Estimates, from a fitted model

# ML-estimated static relative permittivity
ZnCr0.71Fe1.29O4 = 13.7
WZnS4 = 8.6
AgBr2 = 9.1
NaCa7SbP4 = 15.6
TlCl3 = 9.1
Na2LiLaSi6O15 = 7.4
PrSr3Ge3P3O18 = 9.9
Mn0.5Zn3.5FeO5 = 10.7
GaFeBi2O6 [R-3] = 36.9
LaSr3Sb3O12 = 14.8
PrZrVO6 [Pnma] = 20.4
Cd0.91Zn0.09As2 = 16.9
PrBa4B3O10 = 12.3
AsNO = 7.7
SnN2O5 [P2_1/c] = 7.4
V2Ba3Se4O4 = 13.7
Ba1.5Sr0.5InNbMo0.02O6.06 [Fm-3m] = 32.2
CsAlSe2 = 7.3
Y3SeS7 = 11.8
SnIrO3 = 14.0
NbGdSr2O6 = 31.6
Nb3Ti3Gd3Eu2O20 = 34.9
Al3Bi3Te4O20 = 24.6
AlAs0.5Sb0.5 = 11.2
Al0.95In0.05CuS2 = 7.7
Pt2Sc2O7 = 14.8
SbAlTeSe2 = 29.8
Sr1.57Ca0.43TiO4 [I4/mmm] = 56
RbS2 = 6.6
MoFe2MnO6 [P-1] = 17.4
ZnMnSm2O6 = 20.8
CoNb2Sr3O9 [P-3m1] = 32.5